Calculated results with some random noise added

We ran approximate HSE06 on Nb on Hf's site next to S on O's site in monoclinic HfO2 (space group P21/c) (remark: a level of Nb_Hf–S_O may be missing) and found that its pairing energy (Nb$_{Hf}$ (q = 0) + S$_{O}$ (q = 0) → (Nb$_{Hf}$–S$_{O}$) (q = 0), energy cost of separating the pair) is 0.4 eV.